Rough figures, taken from calculations and perturbed at random.

We report the approximate r²SCAN+rVV10 work of separation without relaxation for monolayer Bi2Se3 on Mo(100) (remark: the sheet didn't stay whole) as about 5.5 J/m2.
For monolayer α-In2Se3 (tetrahedral In down) on Cr(100) (remark: the sheet didn't stay whole), the work of separation without relaxation at the approximate r²SCAN+rVV10 level of theory is 5.37 J/m2.
Applied to monolayer h-BN on Au(111), approximate r²SCAN+rVV10 gives the work of separation without relaxation as about 0.01 J/m2.
According to approximate r²SCAN+rVV10, the work of separation without relaxation for the Co(0001)–1L MoSe₂ interface equals about 0.97 J/m2.
Approximate r2SCAN ideal work of separation with unrelaxed surfaces for a crystalline Cr₃Pt gate on a-Al₂O₃, interfacial oxygen 4.5 nm⁻² (remark: a learned potential made the glass): about 2.00 J/m2.
For crystalline HfZrN2 on amorphous Al2O3 with 2 O/nm² between them (remark: a learned potential made the glass), the approximate r2SCAN ideal work of separation with unrelaxed surfaces is 3.88 J/m2.
If approximate r²SCAN+rVV10 is used for monolayer WSi2N4 on W(100), the resulting work of separation without relaxation is about 0.95 J/m2.
Approximate r2SCAN predicts the ideal work of separation with unrelaxed surfaces for largely disordered BaZr on amorphous HfO2 with 4.5 O/nm² between them (remark: a learned potential made the glass) to be about 3.59 J/m2.
With approximate r²SCAN+rVV10, the work of separation without relaxation for the Mo(100)–1L phosphorene interface (remark: the sheet didn't stay whole) is about 7.07 J/m2.
If approximate r2SCAN is used for largely disordered BeIr on amorphous Al2O3 with 4.5 O/nm² between them (remark: a learned potential made the glass), the resulting ideal work of separation with unrelaxed surfaces is 3.3 J/m2.
The ideal work of separation with unrelaxed surfaces for largely disordered AlSr on amorphous HfO2 with 7 O/nm² between them (remark: a learned potential made the glass), according to approximate r2SCAN, is 4.19 J/m2.
For reference, the approximate r2SCAN ideal work of separation with unrelaxed surfaces for crystalline Nb3Hf on amorphous ZrO2 with 7 O/nm² between them (remark: a learned potential made the glass) is 2.44 J/m2.
